Task: estimate the ML-r2SCAN+rVV10 result for BaSrPd2As2 [P-3m1].
Answer: predicted Eg 0.00 eV

Q: What does ML-r2SCAN+rVV10 give for Ca6Al10Pd [Pbam]?
A: The predicted Eg is 0.00 eV.

Task: estimate the ML-r²SCAN result for rhombohedral MgIn₂Sn₂Sb₂ [No. 166].
Answer: predicted Eg 0.00 eV

Q: What does ML-r²SCAN give for rhombohedral AgCoS₂ [No. 160]?
A: The predicted Eg is 0.65 eV.

Task: estimate the ML-r2SCAN+U result for monoclinic Ti₂NbO₅ [No. 9].
Answer: predicted Eg 0.56 eV

Q: What does ML-r²SCAN give for BaRh3As3 [Pm-3n]?
A: The predicted Eg is 0.00 eV.

Q: What does ML-r²SCAN give for rhombohedral BaV₂Ni₃As₂P₃ [No. 160]?
A: The predicted Eg is 0.00 eV.

Task: estimate the ML-r²SCAN result for tetragonal La₂Pt₃AuZn₄ [No. 115].
Answer: predicted Eg 0.00 eV

Q: What does ML-r²SCAN give for Sr4Pd2Cu3 [C2/m]?
A: The predicted Eg is 0.00 eV.

Task: estimate the ML-PBEsol result for hexagonal Hf₅Al₃C [No. 193].
Answer: predicted Eg 0.00 eV

Task: estimate the ML-r2SCAN+rVV10 result for monoclinic Ca₆Bi₃P [No. 14].
Answer: predicted Eg 0.98 eV

Q: What does ML-r²SCAN give for tetragonal Fe₄GaAl₅ [No. 123]?
A: The predicted Eg is 0.00 eV.

Q: What does ML-r2SCAN+rVV10 give for triclinic C₁₄H₁₁N₂LaO₁₁ [No. 2]?
A: The predicted Eg is 2.89 eV.

Task: estimate the ML-r²SCAN result for hexagonal NbTiPbN [No. 187].
Answer: predicted Eg 0.00 eV

Q: What does ML-r2SCAN+rVV10 give for triclinic K₃BeTe₃ [No. 2]?
A: The predicted Eg is 1.24 eV.

Task: estimate the ML-r²SCAN result for rhombohedral MnNi₄Mg₃ [No. 166].
Answer: predicted Eg 0.00 eV